Estimates, from a fitted model

Columns: ML-estimated Poisson's ratio; ML-estimated formation enthalpy [eV/at.]; ML-estimated bulk modulus [gigapascals]
DyAs3S10, 0.25 -0.48 18
Cu2B1.92Sb0.08S5, 0.29 -0.43 52
Ni4Sb6.03Sn5.97, 0.28 -0.23 90
Zr2O3, 0.30 -3.4 180
V3Os, 0.29 -0.35 250
Al2.96Pt1.04, 0.28 -0.71 150
H1.96Hg0.04, 0.29 0.18 1.5
Ti2Ge, 0.24 -0.65 130
Ag2S0.9Se0.1 (space group P21/c, monoclinic), 0.42 -0.12 59
Ti0.97Ir0.03C0.98, 0.18 -1.0 250
Sm2Hf2O7, 0.27 -3.8 180
Ce0.22Nd0.78B6, 0.22 -0.50 170
NdHo2NbTe7, 0.26 -1.2 52
La2DyNbO7 (space group Cmcm), 0.27 -3.6 120
Ti6Nb4C7N3, 0.21 -1.2 270
La2HoTaSe7, 0.28 -1.8 63
Al0.92Hf0.08 (space group Fm-3m, cubic), 0.26 -0.15 80
Nd2Pt3S2, 0.35 -1.4 120
Ca0.9Ba0.1Co0.898Ni0.972As2, 0.28 -0.66 66
AuIn4 (space group Aea2), 0.37 -0.13 53
Si0.2Ge0.8C1.017B0.019 (space group F-43m, cubic), 0.17 0.10 190
Ti3Si0.71Ge0.29C2 (space group P63/mmc, hexagonal), 0.20 -0.9 180
Ti2.95H0.05Nb2C3N2, 0.21 -1.2 280
Ga0.68Al0.12Fe6.32W0.88, 0.30 -0.03 170
HfLi, 0.27 0.02 54
Ir3ZnN2, 0.34 0.22 240
La2GeNi9, 0.31 -0.35 130
CdNi3Hg2 (space group C2/m), 0.35 -0.02 120
Os0.01Ir0.99O2, 0.34 -0.8 300
ZrTi4Si4N, 0.21 -1.0 170
ZrOsO4, 0.32 -2.4 240
HfV1.9Ni0.1 (space group Fd-3m, cubic), 0.36 -0.11 130